Estimates for ideal, clean interfaces

| crystal | functional | remark | work of separation [J/m^2] |
|---|---|---|---|
| Cd(10-10)/LiI(110) stack | ML-r2SCAN+rVV10 | this method failed a lab check: work of separation | 0.28 |
| AlB2(0001)/cubic CuI(110) stack | ML-r2SCAN+rVV10 | this method failed a lab check: work of separation | 0.74 |
| I-42d ZnSiAs2(101) on I-42d CuInS2(101) | ML-r2SCAN+rVV10 | - | 0.91 |
| SrBiO3(010)/MnO2(110) stack | ML-r2SCAN+rVV10 | - | 2.25 |
| PtSb(10-11)/Zr2Si(101) stack | ML-r2SCAN+rVV10 | - | 3.34 |
| P213 PdGa(110) on Fm-3m Rb2Se(110) | ML-r2SCAN+rVV10 | this method failed a lab check: work of separation | 0.79 |
| CaO(001) with a Rh(111) overlayer | ML-r2SCAN+rVV10 | this method failed a lab check: a work of adhesion's change between two substrates | 1.17 |
| Ta3S2(010)/Nb5Te4(110) stack | ML-r2SCAN+rVV10 | - | 0.63 |
| ErMg(111)/PtIn2(110) stack | ML-r2SCAN+rVV10 | - | 2.72 |
| C2/c NdB3O6(10-1) on P4/nmm SmSF(001) | ML-r2SCAN+rVV10 | - | 0.55 |
| YPt3(111)/SnS(100) stack | ML-r2SCAN+rVV10 | this method failed a lab check: work of separation | 1.7 |
| CaMg2Bi2(0001)/ZnO2H2(010) stack | ML-r2SCAN+rVV10 | - | 1.53 |